Machine-learning estimates for possibly hypothetical materials (not simulated directly):

Formula & Symmetry & Method & Volume [Å3/atom] \\
\hline
Cd$_{11}$Pu$_{16}$Ru$_6$ & P42$_1$2, no. 90 & ML-r²SCAN+rVV10 & 23 \\
Lu$_4$O$_5$ & P$\bar{4}$3m, no. 215 & ML-r²SCAN & 15 \\
Ta$_4$Se$_9$ & P3m1, no. 156 & ML-r²SCAN+rVV10 & 23 \\
BaRhAgBi$_2$ & P2$_1$/m, no. 11 & ML-r²SCAN+rVV10 & 26 \\